Surrogate-model predictions

* 4H-SiC (P63mc), Si–Se defect pair (Si_i–Se_Si): ML-hybrid DFT (HSE06) binding energy of the complex (E_F = E_v + E_g/2, positive means attraction) 0.49 eV
* monoclinic HfO2 (P21/c), Sc on Hf's site next to Ta on Hf's site: surrogate hybrid DFT (HSE06) binding energy of the complex (Sc_Hf′ + Ta_Hf• -> (Sc_Hf–Ta_Hf)×, positive means attraction) 0.29 eV
* GaN, W–F defect pair (W_Ga–F_N): estimated hybrid DFT (HSE06) (remark: shallow levels aren't counted) (+4/+3) transition level above the valence band 0.88 eV
* monoclinic ZrO2 (P21/c), interstitial Co diffusion, 3+ charge state: ML-estimated hybrid DFT (HSE06) migration barrier 3.36 eV
* Si, interstitial W diffusion, 1- charge state: surrogate hybrid DFT (HSE06) migration barrier 1.57 eV
* alpha-Al2O3 (R-3c), Cu–Zr defect pair (Cu_i–Zr_Al): surrogate hybrid DFT (HSE06) binding energy of the complex (E_F = E_v + E_g/2, positive means attraction) -0.07 eV
* α-quartz SiO2, C–Te defect pair (C_i–Te_O): estimated hybrid DFT (HSE06) (remark: shallow levels aren't counted) (+1/0) donor level below the conduction band 4.39 eV
* AlN, Si–In defect pair (Si_Al–In_Al): ML-hybrid DFT (HSE06) (remark: shallow levels aren't counted) (+1/-1) transition level above the valence band 5.34 eV
* romarchite (SnO), Li–Al defect pair (Li_i–Al_Sn): estimated hybrid DFT (HSE06) (remark: shallow levels aren't counted) (+1/0) donor level above the valence band 0.03 eV
* monoclinic HfZrO4 (Pc), Fe–Mg defect pair (Fe_i–Mg_Hf), ordered alloy: ML-estimated hybrid DFT (HSE06) binding energy of the complex (Mg_Hf′′ + Fe_i••• -> (Mg_Hf–Fe_i)•, positive means attraction) 2.07 eV